MoNiZn₂ (P4/mmm) by ML-r2SCAN meta-GGA → shear modulus G 79 GPa
Se₄SnZn₂ (I4̄2m), neutral point defect V_Se, Se-rich chemical potentials by ML-HSE06 hybrid DFT → formation energy 1.88 eV
amorphous Al40B24Y18Si18 oxide by ML-r²SCAN+rVV10 (remark: a learned potential made the glass) → Young modulus 94 GPa
S₄SnSr₂ (Ama2), point defect Srᵢ by ML-r²SCAN+rVV10 with HSE06 band edges (remark: further charges may be stable) → (0/−) acceptor level above the valence band 3.19 eV
CeCu₂Ge₂Sr (P3̄m1) by ML-r2SCAN meta-GGA → plasma frequency 2.11 eV
Ag(111)/1L-ZrNCl by ML-r²SCAN+rVV10 → unrelaxed interfacial cleavage energy 0.42 J m⁻²
CdCl₄Zn (C2/m) by ML-r²SCAN+rVV10 → effective mass of electrons 0.41 m_0
Al₄Ba₃O₉ (Cmmm) by ML-r2SCAN meta-GGA → r2SCAN electronic dielectric constant 3.02